Ta0.7Er0.3O2.2/GaN insulator-semiconductor interface
functional: ML-r2SCAN with hybrid band edges
remark: a learned potential made the glass; this method failed a lab check; 4f levels left out
conduction band discontinuity (Ta0.7Er0.3O2.2 minus GaN): 1.50 eV